La₃BiTe₂ (space group P3̄m1) by ML-r2SCAN+rVV10 -> lowest plasma frequency 3.7 eV